{"formula": "Os in Pt at 750 K", "xc": "ML-r²SCAN", "grain boundary segregation free energy [eV]": 0.02}
{"formula": "Pt alloyed with F (T = 500 K)", "xc": "ML-r²SCAN", "grain boundary segregation free energy [eV]": -0.66}
{"formula": "Mo alloyed with Sb (T = 600 K)", "xc": "ML-r²SCAN", "grain boundary segregation free energy [eV]": -1.13}
{"formula": "F in Ti at 550 K", "xc": "ML-r²SCAN", "grain boundary segregation free energy [eV]": -0.18}
{"formula": "Al alloyed with Te (T = 850 K)", "xc": "ML-r²SCAN", "grain boundary segregation free energy [eV]": -1.07}
{"formula": "Au in Ti at 450 K", "xc": "ML-r²SCAN", "grain boundary segregation free energy [eV]": -0.35}
{"formula": "Ga in Pt at 400 K", "xc": "ML-r²SCAN", "grain boundary segregation free energy [eV]": -0.13}
{"formula": "Br solute in hcp Co at 700 K", "xc": "ML-r²SCAN", "grain boundary segregation free energy [eV]": -1.10}
{"formula": "Pt alloyed with Os (T = 600 K)", "xc": "ML-r²SCAN", "grain boundary segregation free energy [eV]": 0.01}
{"formula": "Se solute in hcp Co at 850 K", "xc": "ML-r²SCAN", "grain boundary segregation free energy [eV]": -0.69}
{"formula": "Al alloyed with Mo (T = 800 K)", "xc": "ML-r²SCAN", "grain boundary segregation free energy [eV]": -0.33}
{"formula": "Al alloyed with P (T = 550 K)", "xc": "ML-r²SCAN", "grain boundary segregation free energy [eV]": -0.59}